# ML estimates (not calculations)

Pnma SrSnO$_3$ (001) contacted by P$\bar{3}$m1 PdTe$_2$ (0001) | ML-r2SCAN+rVV10 with HSE06 band edges (remark: this method failed a lab check) | E$_c$ − E$_F$ at the interface: 0.60 eV
P3$_1$21 AlPO$_4$ (0001) on P6$_3$mc CdBr$_2$ (0001) [4H polytype], fit 2 | ML-r2SCAN+rVV10 (remark: this method failed a lab check) | separation work: 0.28 J m⁻²
β-Al0.75Ga1.25O3/β-Al1.5Ga0.5O3 on β-Ga2O3(010) | an ML model of a dielectric-dependent hybrid+SOC (remark: this method failed a lab check) | valence-band edge of β-Al$_{0.75}$Ga$_{1.25}$O$_3$ above that of β-Al$_{1.5}$Ga$_{0.5}$O$_3$: 0.15 eV
triclinic Li$_2$ZrMn$_3$RuO$_{10}$ in P$\bar{1}$ | ML-r2SCAN+U and HSE06 | static ε$_r$: 17.8
largely disordered Ca$_3$Ta on an a-HfO$_2$ substrate | ML-DFT-r2SCAN (remark: a learned potential made the glass; this method failed a lab check) | Φ$_m$,eff: 3.30 eV
NiPdTe6 in R-3 | ML-r2SCAN+rVV10 | predicted VBM–CBM gap: 0.00 eV
orthorhombic Rb$_2$Te$_3$ in Pnma, F substituting for Te (F$_{\mathrm{Te}}$), in the growth that favours it most | ML-r2SCAN+rVV10 with HSE06 band edges (remark: further charges may be stable) | defect formation enthalpy with the Fermi energy at midgap: 1.23 eV
non-crystalline gallium-germanium-tellurium-sulfur (23 at.% Ga, 10 at.% Ge, 53 at.% Te and 14 at.% S) | an ML model of a learned potential | mass density ρ$_m$: 4.95 g/cm³
amorphous Si73Ti15La12 oxynitride with 64% N | ML-DFT-r2SCAN (remark: a learned potential made the glass) | static dielectric constant: 12.3
triclinic V$_5$W(PO$_4$)$_6$ in P1 | ML-r2SCAN+U (remark: without LO-TO splitting) | highest optical phonon frequency at Γ: 1199 cm^-1
ScZrZnGa in R3m | ML-DFT-r2SCAN | predicted VBM–CBM gap: 0.00 eV
K4MnMo3O12 in P-1 | ML-r2SCAN+U | predicted VBM–CBM gap: 3.02 eV
rhombohedral Sr$_2$SbF in R$\bar{3}$m | ML-r2SCAN+rVV10 | G: 21.1 GPa
junction between InAsP (P content 56.25%) and AlPSb (Sb content 25%), strained to GaAs (001) | ML-HSE06+SOC (remark: this method failed a lab check) | conduction-band edge of AlP$_{0.75}$Sb$_{0.25}$ above that of InAs$_{0.4375}$P$_{0.5625}$: 0.27 eV
amorphous Si17S83 | ML-r2SCAN with HSE06's shift (remark: a learned potential made the glass; this method failed a lab check) | predicted optical band gap E$_g$ from the Tauc plot: 2.66 eV
tetragonal Cu$_2$Pd$_3$ZnMo$_4$ in P$\bar{4}$m2 | ML-DFT-r2SCAN | Drude plasma frequency: 4.28 eV